A fitted model's guesses for real and hypothetical materials.

When BiThNSe2 (P4/nmm) is calculated with ML-r²SCAN, the r2SCAN electronic dielectric constant is 16.
When monoclinic Ca2ZrSnN4 (P2/m) is calculated with ML-r²SCAN, the mh* is 0.8 m0.